Predictions of a model fitted to DFT (not first-principles results).

When Rb3YMg2Rh3 in #38 is calculated with ML-r²SCAN, the optical absorption per unit volume of a small spherical particle in water between 700 and 1350 nm is 6.70 μm²/μm³. We ran ML-r2SCAN+rVV10 and r2SCAN on In10Sb2As5P3 in #122 and found that its longitudinal e_max is 0.05 C/m². We ran ML-r²SCAN on LiDyP4O12 in #15 and found that its hole eff. mass (c direction) is 10.1 mₑ. We ran ML-r2SCAN+rVV10 on TlInP2 in #122 and found that its predicted direct band gap with SOC is 0.21 eV.